A fitted model's guesses for known or invented materials (not first-principles results):

[ML-DFT (r2SCAN)] Au3Cu on Ge(111): interface energy per unit area = 0.48 J/m^2
[ML-DFT (r2SCAN)] ZrNi₃–H-terminated diamond(110) interface: interface energy per unit area = 1.13 J/m^2
[ML-DFT (r2SCAN)] Mo–InGaP₂(001) interface: interface energy per unit area = 0.72 J/m^2
[ML-DFT (r2SCAN)] LaSe–Si(111) interface: interface energy per unit area = 0.74 J/m^2
[ML-DFT (r2SCAN)] Ba–AlGaN₂(000-1) interface: interface energy per unit area = 0.82 J/m^2
[ML-DFT (r2SCAN)] ScSi–F-terminated diamond(110) interface: interface energy per unit area = -4.55 J/m^2
[ML-DFT (r2SCAN)] TaSi₂–GaN(0001) interface: interface energy per unit area = 1.72 J/m^2
[ML-DFT (r2SCAN)] Ni2In3 on AlAs(110): interface energy per unit area = 1.07 J/m^2
[ML-DFT (r2SCAN)] ZrW₂–ZnTe(001) interface: interface energy per unit area = 0.78 J/m^2
[ML-DFT (r2SCAN)] Eu–Cd₂SeTe(110) interface: interface energy per unit area = -4.29 J/m^2
[ML-DFT (r2SCAN)] Hf₂Ga–AlGaSb₂(110) interface: interface energy per unit area = 0.66 J/m^2
[ML-DFT (r2SCAN)] Zr₅Te₄–GaN(000-1) interface: interface energy per unit area = 0.49 J/m^2
[ML-DFT (r2SCAN)] Sc3FeC4 on ZnO(000-1): interface energy per unit area = -4.71 J/m^2
[ML-DFT (r2SCAN)] TaRu–Ge(110) interface: interface energy per unit area = 0.38 J/m^2
[ML-DFT (r2SCAN)] Y₂Au–AlSb(110) interface: interface energy per unit area = -0.48 J/m^2
[ML-DFT (r2SCAN)] CoSi₂–InAs(001) interface: interface energy per unit area = 1.61 J/m^2
[ML-DFT (r2SCAN)] MgAg–AlGaN₂(0001) interface: interface energy per unit area = 1.08 J/m^2
[ML-DFT (r2SCAN)] ScSe–AlGaAs₂(001) interface: interface energy per unit area = 0.07 J/m^2
[ML-DFT (r2SCAN)] WIr–GaAs(001) interface: interface energy per unit area = 1.40 J/m^2
[ML-DFT (r2SCAN)] Zr₃Si₂–β-Ga₂O₃(100) interface: interface energy per unit area = -2.42 J/m^2
[ML-DFT (r2SCAN)] ScPd₂Ga–Ga₂AsP(001) interface: interface energy per unit area = 0.59 J/m^2
[ML-DFT (r2SCAN)] MoP on 3C-SiC(110): interface energy per unit area = 2.55 J/m^2
[ML-DFT (r2SCAN)] PdBi₂–4H-SiC(000-1) interface: interface energy per unit area = 1.37 J/m^2
[ML-DFT (r2SCAN)] NiGa on Si(110), with segregated Pd: interface energy per unit area = 0.30 J/m^2
[ML-DFT (r2SCAN)] PtPb₄–c-BN(001) interface: interface energy per unit area = 4.92 J/m^2
[ML-DFT (r2SCAN)] LaTe–InAlAs₂(001) interface: interface energy per unit area = 0.06 J/m^2
[ML-DFT (r2SCAN)] WB₂–O-terminated diamond(111) interface: interface energy per unit area = -3.24 J/m^2
[ML-DFT (r2SCAN)] Mo–Ga₂AsSb(001) interface: interface energy per unit area = 1.25 J/m^2
[ML-DFT (r2SCAN)] Hf₂Ga₃–3C-SiC(001) interface: interface energy per unit area = 2.04 J/m^2
[ML-DFT (r2SCAN)] Hf₂Pd–GaAs(001) interface: interface energy per unit area = 0.26 J/m^2
[ML-DFT (r2SCAN)] ZrSi–H-terminated diamond(110) interface: interface energy per unit area = 1.09 J/m^2
[ML-DFT (r2SCAN)] Ni₂Si–6H-SiC(0001) interface: interface energy per unit area = 1.93 J/m^2